Estimates from a network trained on simulations for known or invented materials.

When TmZnGa2Cu3Se6 [P-1] is calculated with ML-r2SCAN (remark: 4f levels left out), the r2SCAN band gap without spin-orbit coupling is 0.95 eV.
We ran ML-r2SCAN on K2Li6ThTe6 [R-3] and found that its r2SCAN band gap without spin-orbit coupling is 2.50 eV.
When Rb2CdFe2SBr6 [C2/c] is calculated with ML-r2SCAN, the r2SCAN band gap without spin-orbit coupling is 1.60 eV.
When C26H34Br4Ru2 [P-1] is calculated with ML-r2SCAN, the r2SCAN band gap without spin-orbit coupling is 1.97 eV.
We ran ML-r2SCAN on NaYSiO4 [Pnma] and found that its r2SCAN band gap without spin-orbit coupling is 5.19 eV.
When BeGeN2 [Pna21] is calculated with ML-r2SCAN, the r2SCAN band gap without spin-orbit coupling is 4.37 eV.
When Cs3CeF7 [Cm] is calculated with ML-r2SCAN, the r2SCAN band gap without spin-orbit coupling is 3.14 eV.
When C5H16N2O11S2U [P-1] is calculated with ML-r2SCAN, the r2SCAN band gap without spin-orbit coupling is 2.56 eV.
When FeCa3O4 [Pmn21] is calculated with ML-r2SCAN, the r2SCAN band gap without spin-orbit coupling is 1.86 eV.
We ran ML-r2SCAN on C10H10Cl2Ge6O6 [P21/c] and found that its r2SCAN band gap without spin-orbit coupling is 3.51 eV.
We ran ML-r2SCAN on Ra2GdTaO6 [Pnnm] and found that its r2SCAN band gap without spin-orbit coupling is 3.88 eV.
When Cs4AuCl3 [Cmmm] is calculated with ML-r2SCAN, the r2SCAN band gap without spin-orbit coupling is 3.73 eV.
When CaPb2GeSe4 [P2/m] is calculated with ML-r2SCAN, the r2SCAN band gap without spin-orbit coupling is 0.40 eV.
When HgRe2O8 [P-3] is calculated with ML-r2SCAN, the r2SCAN band gap without spin-orbit coupling is 3.40 eV.
We ran ML-r2SCAN on KAlSeF6 [P-1] and found that its r2SCAN band gap without spin-orbit coupling is 4.78 eV.
We ran ML-r2SCAN on Cs2Ag2HfS4 [C222] and found that its r2SCAN band gap without spin-orbit coupling is 2.58 eV.
When CsPdGaO4 [Imma] is calculated with ML-r2SCAN, the r2SCAN band gap without spin-orbit coupling is 1.53 eV.
When Cd2BeTe3 [Pna21] is calculated with ML-r2SCAN, the r2SCAN band gap without spin-orbit coupling is 1.95 eV.
We ran ML-r2SCAN on Rb2Mn3Se4 [Ibam] and found that its r2SCAN band gap without spin-orbit coupling is 2.26 eV.
We ran ML-r2SCAN on In27P26N [P1] and found that its r2SCAN band gap without spin-orbit coupling is 0.79 eV.
When S17H21NO [P-1] is calculated with ML-r2SCAN, the r2SCAN band gap without spin-orbit coupling is 2.87 eV.
We ran ML-r2SCAN on BaCd6O(AsO4)4 [R-3m] and found that its r2SCAN band gap without spin-orbit coupling is 1.99 eV.
When alpha-Li7VN4 is calculated with ML-r2SCAN, the r2SCAN band gap without spin-orbit coupling is 2.70 eV.